Calculated results with some random noise added

HfO₂ (Pca2₁), scandium–magnesium defect pair (ScHf–MgHf) by approximate HSE06 hybrid DFT (remark: the host may rearrange around Mg_Hf(0)) -> binding energy (positive if they attract) (between neutral defects) 0.38 eV
diamond-cubic Ge (Fd-3m), B on Ge's site next to interstitial H by approximate HSE06 hybrid DFT -> binding energy (positive if they attract) (between neutral defects) 0.83 eV
wurtzite GaN (P63mc), Cd on Ga's site next to interstitial Ga by approximate HSE06 hybrid DFT -> binding energy (positive if they attract) (Cd_Ga(-1) + Ga_i(+1) → Cd_Ga–Ga_i(0)) 1.1 eV
alpha-quartz SiO₂, hydrogen–arsenic defect pair (Hᵢ–As_Si) by approximate HSE06 hybrid DFT -> binding energy (positive if they attract) (between neutral defects) 4.72 eV
bixbyite In2O3 (Ia-3), N on O's site next to W on In's site by approximate HSE06 hybrid DFT -> binding energy (positive if they attract) (between neutral defects) 3.03 eV
4H-SiC (P63mc), S on C's site next to Ti on Si's site by approximate HSE06 hybrid DFT -> binding energy (positive if they attract) (S_C(0) + Ti_Si(0) → S_C–Ti_Si(0)) 1.71 eV
monoclinic Ga₂O₃, iron–carbon defect pair (FeGa–CO) by approximate HSE06 hybrid DFT -> binding energy (positive if they attract) (C_O(-1) + Fe_Ga(-1) → C_O–Fe_Ga(-2)) -0.48 eV
MgO (Fm3̄m), nitrogen–gallium defect pair (NO–GaMg) by approximate HSE06 hybrid DFT -> binding energy (positive if they attract) (Fermi level at mid-gap) 1 eV
rutile TiO2 (P42/mnm), Mg on Ti's site next to Nb on Ti's site by approximate HSE06 hybrid DFT (remark: sensitive to the host's soft mode; the host may rearrange around Mg_Ti–Nb_Ti(+1)) -> binding energy (positive if they attract) (Mg_Ti(0) + Nb_Ti(+1) → Mg_Ti–Nb_Ti(+1)) 0.38 eV
wurtzite AlN (P6₃mc), vacancy–silicon defect pair (VN–SiAl) by approximate HSE06 hybrid DFT -> binding energy (positive if they attract) (Si_Al(-1) + v_N(-2) → Si_Al–v_N(-3)) 2.12 eV
monoclinic ZrO2 (P21/c), C on O's site next to F on O's site by approximate HSE06 hybrid DFT -> binding energy (positive if they attract) (Fermi level at mid-gap) 0.17 eV
2H-MoS2 (P63/mmc), F on S's site next to F on S's site by approximate HSE06 hybrid DFT -> binding energy (positive if they attract) (Fermi level at mid-gap) -0.01 eV